Neural-network predictions (not calculations)

cesium lutetium zinc sulfide CsLuZnS3 (Cmcm), (110) slab, from the bulk band edges; ML-r²SCAN+rVV10; valence band maximum below the vacuum level 4.73 eV
KY2NiC5 (Pmn21), C and K on each other's sites, charge: 0; ML-DFT-r2SCAN; close anti-site pair energy 5.32 eV
MnIn36Te18Ru2Se21 (P-1), interchange of one In atom and one Te atom, charge: 0; ML-r²SCAN+rVV10; close anti-site pair energy 1.80 eV
MgPd7Ga2 intermetallic (I4/mmm), (001) slab; ML-RPBE; oxygen adsorption energy calculated with the RPBE functional 1.25 eV